- Fe<sub>8</sub>Si [C2/m], (310)-oriented surface: ML-r2SCAN meta-GGA surface formation energy 2.5 J m-2
- Ca<sub>2</sub>Fe<sub>2</sub>TaN<sub>5</sub> [P2<sub>1</sub>/c], N vacancy defect: ML-r2SCAN with HSE06 band edges (remark: further charges may be stable) (+/0) charge transition level above the VBM 1.6 eV
- K4Fe2Cu2MoO10 [I41/a], (110) surface: ML-r2SCAN+U IP 3.9 eV
- ScHfCo<sub>4</sub> [F-43m]: ML-r2SCAN meta-GGA rigidity modulus 62 GPa